1. Ta0.52Si0.24Ba0.2Zr0.04O2.06 glass: ML-r2SCAN with HSE06's shift (remark: a learned potential made the glass; this method failed a lab check) predicted Tauc optical gap 5.0 eV
2. PbSnO3/LaAl0.25Sc0.75O3 on SrTiO3(001): an ML model of a dielectric-dependent hybrid+SOC (remark: this method failed a lab check) E_v(PbSnO3) - E_v(LaAl0.25Sc0.75O3) 0.5 eV
3. HoNaP4O12 (space group P3, no. 143): ML-r2SCAN+rVV10 (remark: without LO-TO splitting) highest Γ-point phonon frequency 1306 cm-1
4. Fe3CoNi4O12 (space group P-1, no. 2): ML-r2SCAN shear modulus 94 GPa
5. β-Al0.5In0.25Ga1.25O3/β-Al1.5In0.5O3, strained to β-Ga2O3 (−201): an ML model of a dielectric-dependent hybrid+SOC (remark: this method failed a lab check) E_c(β-Al1.5In0.5O3) - E_c(β-Al0.5In0.25Ga1.25O3) 0.7 eV
6. F-43m InAs(110) on P-3m1 MgBr2(0001): ML-r2SCAN+rVV10 with HSE06 band edges E_v(InAs) - E_v(MgBr2) 2.9 eV
7. Ge0.52Se0.26S0.13Te0.09 glass: ML-r2SCAN+rVV10 (remark: a learned potential made the glass) formation energy per atom (E_form) -0.1 eV atom⁻¹
8. TlZnLa (space group P6_3/mmc, no. 194): ML-r2SCAN shear modulus 40 GPa
9. VIr3 on ZnO(0001): ML-r2SCAN with HSE06 band edges (remark: this method failed a lab check) Schottky barrier to the conduction band -0.5 eV
10. GaPd3Ni (space group C2/m, no. 12): ML-r2SCAN shear modulus 50 GPa
11. BeScAlTiO6 (space group P212121): ML-r2SCAN K_0 203 GPa
12. Sn14Al2La3Ca3 (space group Immm, no. 71): ML-r2SCAN shear modulus 24 GPa
13. Cu2CrRaP2O9 (space group P1, no. 1), (001) surface, from the bulk band edges: ML-r2SCAN+U IP 4.3 eV
14. tetragonal MgF2 (110) grown on tetragonal AgAlSe2 (101): ML-r2SCAN+rVV10 with HSE06 band edges E_v(MgF2) - E_v(AgAlSe2) -5.7 eV
15. Pd4Tb3Si4 (space group Immm, no. 71): ML-r2SCAN bulk resistivity at room temperature 50 μΩ·cm
16. Ga5RhTi (space group Pm, no. 6), (100) surface: ML-RPBE RPBE E_ad(COOH) -0.6 eV
17. CuIn3Na2P5Se2 (space group P-1, no. 2), Cu on the In site (Cu_{In}): ML-r2SCAN+rVV10 with HSE06 band edges (remark: further charges may be stable) transition level ε(0/-1) measured from the VBM 0.4 eV
18. AlInMg (space group P-1, no. 2): ML-r2SCAN enthalpy of formation 0.0 eV atom⁻¹
19. AlCuGeSiP4 (space group I-4, no. 82), (110) surface: ML-r2SCAN E_surf 1.0 J/m²
20. MnNi2SbPt4 (space group P4/mmm, no. 123): ML-r2SCAN enthalpy of formation -0.3 eV atom⁻¹
21. YInO3/NaNb0.75Sb0.25O3, strained to NaNbO3 (001): an ML model of a dielectric-dependent hybrid+SOC (remark: this method failed a lab check) E_c(NaNb0.75Sb0.25O3) - E_c(YInO3) -1.7 eV
22. Ti3Mg2Li4O10 (space group C2/c, no. 15), (001) surface: ML-r2SCAN+U IP 5.2 eV
23. Fe2O(PO4) (space group C2/c): ML-r2SCAN+U and HSE06 high-frequency dielectric constant 5.0
24. Cd0.1875Mg0.8125Te/CdTe on CdTe(110): ML-HSE06+SOC (remark: this method failed a lab check) E_v(Cd0.1875Mg0.8125Te) - E_v(CdTe) -0.5 eV
25. C5H6TiN8 (space group Fdd2, no. 43): ML-r2SCAN+rVV10 effective mass of a hole (m*_h) 7 m₀
26. K2GeSe3 (space group P-1), N on Se's site, in the growth that favours it most: ML-r2SCAN+rVV10 with HSE06 band edges (remark: further charges may be stable) formation energy for E_F in the middle of the band gap 2.7 eV
27. Hf2Te (space group C2/m): ML-r2SCAN (remark: without LO-TO splitting) highest Γ-point phonon frequency 180 cm-1
28. Sr2GaTaO6 (space group I4/m), La on Sr's site, in the growth that favours it most: ML-r2SCAN with HSE06 band edges (remark: further charges may be stable) formation energy for E_F in the middle of the band gap -0.6 eV
29. W (110) contact to single-layer antimonene: ML-r2SCAN+rVV10 with HSE06 band edges (remark: this method failed a lab check) Schottky barrier to the conduction band 0.9 eV
30. dizirconium silicide (space group I4/mcm, no. 140): ML-r2SCAN average linear thermal expansivity at room temperature 7 10⁻⁶/K
31. Al2CdGeP4 (space group I-42m, no. 121), P monovacancy (V_{P}): ML-DD-RSH-CAM (remark: further charges may be stable) transition level ε(+1/0) measured from the VBM 1.2 eV
32. zirconium boron oxynitride glass (Zr0.91B0.09O0.206N1.166): ML-r2SCAN+rVV10 (remark: a learned potential made the glass) tensile modulus 156 GPa